ML-r2SCAN predicts that orthorhombic VAl$_{5}$ [Cmmm, #65] has a stiffness matrix element C$_{12}$ of 64 GPa.
ML-r2SCAN gives trigonal Cd$_{3}$Pt$_{2}$O$_{9}$ [P31m, #157] a stiffness matrix element C$_{12}$ of 108 GPa.
ML-r2SCAN predicts that tetragonal AgBa$_{2}$GaS$_{4}$ [I$\bar{4}$2m, #121] has a stiffness matrix element C$_{12}$ of 36 GPa.
ML-r2SCAN predicts that trigonal Sr$_{3}$Nb$_{4}$SbSe$_{3}$O$_{10}$ [P3, #143] has a stiffness matrix element C$_{12}$ of 61 GPa.
ML-r2SCAN predicts that triclinic Zr$_{3}$O$_{5}$(SeO$_{3}$) [P1, #1] has a stiffness matrix element C$_{12}$ of 99 GPa.
ML-r2SCAN+rVV10 predicts that monoclinic PdSiS$_{4}$ [C2/m, #12] has a stiffness matrix element C$_{12}$ of 17 GPa.
ML-r2SCAN predicts that tetragonal Ta$_{4}$ZnInCuGeC$_{3}$ [I4/mmm, #139] has a stiffness matrix element C$_{12}$ of 118 GPa.
ML-r2SCAN predicts that orthorhombic Mn$_{6}$W$_{5}$Mo [Immm, #71] has a stiffness matrix element C$_{12}$ of 157 GPa.
ML-r2SCAN gives rhombohedral Ag$_{3}$Y$_{3}$ZrS$_{8}$ [R$\bar{3}$m, #166] a stiffness matrix element C$_{12}$ of 45 GPa.
ML-r2SCAN predicts that monoclinic SrCa$_{6}$Rh [C2/c, #15] has a stiffness matrix element C$_{12}$ of 11 GPa.
ML-r2SCAN predicts that tetragonal YMo$_{2}$B$_{2}$ [I4/mmm, #139] has a stiffness matrix element C$_{12}$ of 166 GPa.
ML-r2SCAN predicts that triclinic PtN$_{2}$O$_{7}$ [P$\bar{1}$, #2] has a stiffness matrix element C$_{12}$ of 25 GPa.
ML-r2SCAN+rVV10 gives tetragonal BaScSe$_{2}$ [P4/mmm, #123] a stiffness matrix element C$_{12}$ of 44 GPa.
ML-r2SCAN predicts that monoclinic TbYNbGaSi$_{4}$ [Cm, #8] has a stiffness matrix element C$_{12}$ of 68 GPa.
ML-r2SCAN gives cubic CaAlCd$_{2}$O [Pm$\bar{3}$m, #221] a stiffness matrix element C$_{12}$ of 51 GPa.
ML-r2SCAN gives Zr3V2CrAs3 [I4/mmm] a stiffness matrix element C$_{12}$ of 116 GPa.
ML-r2SCAN predicts that orthorhombic Sc$_{2}$FeRh$_{2}$ [I2$_{1}$2$_{1}$2$_{1}$, #24] has a stiffness matrix element C$_{12}$ of 117 GPa.
ML-r2SCAN gives monoclinic Sc$_{9}$Al$_{17}$InSi$_{6}$Rh$_{3}$ [C2/m, #12] a stiffness matrix element C$_{12}$ of 63 GPa.
ML-r2SCAN gives rhombohedral Ti$_{4}$Ni$_{2}$Pd [R$\bar{3}$m, #166] a stiffness matrix element C$_{12}$ of 124 GPa.
ML-r2SCAN gives tetragonal HfCrGa5 [P4/mmm, no. 123] a stiffness matrix element C$_{12}$ of 33 GPa.
ML-r2SCAN+rVV10 predicts that orthorhombic Rb$_{2}$LiVSe$_{4}$ [Fddd, #70] has a stiffness matrix element C$_{12}$ of 10 GPa.
ML-r2SCAN gives rhombohedral ZnSi [R$\bar{3}$m, #166] a stiffness matrix element C$_{12}$ of 61 GPa.
ML-r2SCAN+U and HSE06 predicts that cubic BaCoCr$_{4}$O$_{8}$ [F$\bar{4}$3m, #216] has a stiffness matrix element C$_{12}$ of 129 GPa.
ML-r2SCAN+rVV10 predicts that KBaBiCdO6 [F-43m] has a stiffness matrix element C$_{12}$ of 73 GPa.
ML-r2SCAN predicts that Ru7C [P3m1] has a stiffness matrix element C$_{12}$ of 198 GPa.
ML-r2SCAN predicts that tetragonal La$_{3}$Ta$_{2}$Pd$_{6}$ [I4/mmm, #139] has a stiffness matrix element C$_{12}$ of 95 GPa.
ML-r2SCAN gives orthorhombic ZrNiRh [Pnma, #62] a stiffness matrix element C$_{12}$ of 160 GPa.
ML-r2SCAN predicts that tetragonal LaSiCrO [P4/nmm, #129] has a stiffness matrix element C$_{12}$ of 57 GPa.
ML-r2SCAN predicts that tetragonal Mn$_{7}$InAu$_{2}$ [I4/mmm, #139] has a stiffness matrix element C$_{12}$ of 72 GPa.
ML-r2SCAN predicts that tetragonal Ta$_{2}$Pd$_{9}$Ag [I4/mmm, #139] has a stiffness matrix element C$_{12}$ of 162 GPa.
ML-r2SCAN predicts that orthorhombic Ca$_{2}$Sn [Pmma, #51] has a stiffness matrix element C$_{12}$ of 20 GPa.
ML-r2SCAN predicts that tetragonal Lu$_{4}$Y [I4/mmm, #139] has a stiffness matrix element C$_{12}$ of 17 GPa.